Rough figures, taken from calculations and perturbed at random.

If approximate HSE06 is used for V_Si-mediated As_Si diffusion in SiC (F-43m, 3C, q = +1) (remark: In r2SCAN the search met a form with two or more host atoms on other elements' sites, 2.7 eV under the path's top; The program warned of excitonic_instability at the lowest form or on the highest hop, so an electronic state may not be the lowest; At the highest saddle the closed shell isn't the lowest electronic state; If the spin changes on the way, to 2 unpaired electrons, the barrier in r2SCAN could be as low as 5.59 eV; If the spin changes on the way, to 2 unpaired electrons, the barrier in HSE06 could be as low as 6.25 eV), the resulting 3D migration barrier is about 7.00 eV.
The approximate r2SCAN prediction for the highest saddle-point energy for solute jumps of Y migration by the vacancy mechanism in HfO2 (Pca21, polar orthorhombic, on Hf's site, paired with a vacancy of Hf, charge -5) (remark: The r2SCAN search in the smaller supercell gave a path whose top lies 0.7 eV above this path's highest saddle in that same cell; The guest and the vacancy have formal charges of one sign, so they may repel, and be kept together only by the definition) is 2.76 eV.
For reference, the approximate HSE06 interface segregation energy with respect to a bulk-like site in Si0.5Ge0.5 for substitutional Te on Ge or Si sites at the Si0.5Ge0.5/Si(110) interface (1.19×10¹⁴ per cm²) (remark: the alloy is an ordered stand-in) is 0.1 eV.
Note that the approximate r2SCAN+rVV10 with HSE06 band edges conduction band discontinuity ΔE_c (positive if higher in CF) for the CF/WSi2N4 vdW heterojunction is -1.71 eV.
Checked the approximate r2SCAN unrelaxed W_ad for largely disordered PtSc in contact with Al2O3, with 2 interfacial O atoms per nm² (remark: a learned potential made the glass) and got 3.85 J/m^2.
Note that the approximate r2SCAN intergranular segregation free energy for Zn in Ti at 750 K is about -0.21 eV.
As for V_N-mediated C_N diffusion in aluminum nitride (AlN) (P6_3mc, wurtzite, q = 0), the migration barrier in the (0 0 1) plane with approximate HSE06 comes out at 5.4 eV.
System: substitutional Ga on Ge site 3 of plane 3, with 2 Ge and 2 Si nearest neighbors, in sample 10 of an amorphous Ti0.50(Si,Ge)0.50 contact to Si0.5Ge0.5; functional: approximate r2SCAN (VASP, unrelaxed); segregation energy ΔE_seg vs. bulk: -0.49 eV.
Checked the approximate r2SCAN+rVV10 with HSE06 band edges conduction band discontinuity ΔE_c (positive if higher in Ba3SiO5) for Ba3SiO5(110) deposited on RuP2(010) and got about 2.41 eV.
